Machine-learning estimates, not calculations

ML-HSE06 run on monoclinic HfO2, substitutional C on the O site adjacent to substitutional Cu on the Hf site finished: complex binding energy, C_O(+6) + Cu_Hf(-2) → C_O–Cu_Hf(+4) = 4.14 eV
ML-HSE06 run on 4H-SiC, 1NN complex of substitutional C on the Si site with one Ti atom in place of a host Si atom finished: binding energy (attraction positive) for C_Si(0) + Ti_Si(-1) → C_Si–Ti_Si(-1) = 0.26 eV
ML-HSE06 run on wurtzite ZnO (P63mc), S on O's site next to interstitial vanadium (V, which isn't a vacancy) (remark: shallow levels aren't counted) finished: (2+/1+) double donor level below the conduction band = 0.62 eV